Machine-learning estimates, not calculations

Formula	Functional	Remark	Work of separation [J/m²]
F-43m boron arsenide (110)/I4<sub>1</sub>/a calcium tungstate (112) interface	ML-predicted r²SCAN+rVV10	-	0.56
Fm-3m LaSb(100) on Pna21 ZnSiN2(010)	ML-predicted r²SCAN+rVV10	this method failed a lab check: work of separation	1.1
Im-3m molybdenum (110)/I4/mcm silver tetrafluoroaurate (101) interface	ML-predicted r²SCAN+rVV10	this method failed a lab check: work of separation	2.99
P-3m1 Ge<sub>2</sub>As<sub>2</sub>Te<sub>5</sub> (0001)/C2/m arsenic telluride (001) interface	ML-predicted r²SCAN+rVV10	-	0.3
F-43m GaN(110) on Fd-3m C(110)	ML-predicted r²SCAN+rVV10	-	2.95
R-3m calcium cyanamide (01-12)/I4/mmm Ba<sub>2</sub>ZrS<sub>4</sub> (001) interface	ML-predicted r²SCAN+rVV10	-	0.45
P-3m1 neodymium oxysulfide (0001)/I4/mmm terbium oxytelluride (101) interface	ML-predicted r²SCAN+rVV10	-	0.96
Cmcm CaAg (010)/I4/mcm pentatantalum trisilicide (211) interface	ML-predicted r²SCAN+rVV10	-	2
I4/mcm Ni2B(110) on Pm-3m RuAl(111)	ML-predicted r²SCAN+rVV10	-	5.76
P-43m Cu3TaTe4(110) on Pnma Na2S5(110)	ML-predicted r²SCAN+rVV10	-	0.74
P4/mmm FeNi(100) on Pnma Sr2Sn(100)	ML-predicted r²SCAN+rVV10	this method failed a lab check: work of separation	1.91
P-4m2 AlInAs<sub>2</sub> (112) [zincblende (110)]/Pm-3m cesium lead fluoride (110) interface	ML-predicted r²SCAN+rVV10	-	0.68